# Properties predicted by machine learning for real and hypothetical materials

[ML-r2SCAN meta-GGA] monoclinic LaAg3Sb2 (space group C2/m, monoclinic): absorptive part of the interband relative permittivity at 5 eV = 7.07
[ML-r2SCAN meta-GGA] GdPb3 (space group Pm-3m): spectral position of the reflectivity minimum = 486 nm
[ML-r2SCAN shifted to the HSE06 gap] KLi6TaTe6 (space group R-3m): birefringence value (Δn) at λ = 589 nm = 0.240
[ML-r2SCAN+rVV10] triclinic NaWS4 (space group P1, triclinic): estimated direct band gap = 1.51 eV